- Sc$_{2}$MnAlBi(10$\bar{1}$0) surface (space group P6$_{3}$/mmc): ML-RPBE energy of hydrogen adsorption with the revised Perdew–Burke–Ernzerhof (RPBE) functional -0.59 eV
- Hf$_{4}$Pt$_{3}$(0001) surface (space group R$\bar{3}$m): an ML model of the study of adsorption in HSE06 (starting from r2SCAN's structures) ΔE$_{ads}$(OH) at the HSE06 level -2.00 eV
- V$_{5}$CrGe$_{2}$(111) surface (space group P$\bar{4}$m2): ML-RPBE energy of sulfur adsorption with the revised Perdew–Burke–Ernzerhof (RPBE) functional -3.12 eV
- YSi$_{2}$(20$\bar{2}$1) surface (space group P6/mmm): ML-RPBE energy of oxygen adsorption with the revised Perdew–Burke–Ernzerhof (RPBE) functional -0.97 eV
- Fe$_{4}$Al$_{2}$C(001) surface (space group I4/mmm): ML-RPBE adsorption energy of CO calculated with the RPBE functional -1.23 eV
- ScRuN(133) surface (space group Amm2): an ML model of the study of adsorption in HSE06+D4 (starting from r2SCAN's structures) hydrogen adsorption energy E$_{ads}$ at the HSE06-D4 level -1.21 eV
- ScZrCS(0001) surface (space group P$\bar{3}$m1): ML-RPBE energy of carbon adsorption with the revised Perdew–Burke–Ernzerhof (RPBE) functional 2.75 eV
- Zr$_{2}$NbZn(311) surface (space group P4/mmm): ML-RPBE energy of nitrogen adsorption with the revised Perdew–Burke–Ernzerhof (RPBE) functional -2.63 eV
- UMn$_{4}$Rh$_{8}$(100) surface (space group I4/mmm): ML-r2SCAN E$_{ads}$ of CO (r2SCAN) -2.21 eV
- Ba$_{3}$Tb$_{3}$Ga$_{15}$Cu$_{3}$Pt$_{4}$(11$\bar{2}$0) surface (space group R3m): ML-r2SCAN E$_{ads}$(H) from r2SCAN -0.48 eV
- PdAgAuBi (space group F-43m), (100) surface: ML-RPBE energy of hydrogen adsorption with the revised Perdew–Burke–Ernzerhof (RPBE) functional 0.25 eV
- CrTi$_{2}$S$_{4}$(20$\bar{1}$) surface (space group C2/m): ML-RPBE energy of hydrogen adsorption with the revised Perdew–Burke–Ernzerhof (RPBE) functional 0.63 eV